* HfNbGeC (P-6m2, no. 187): ML-r2SCAN shear modulus G 92 GPa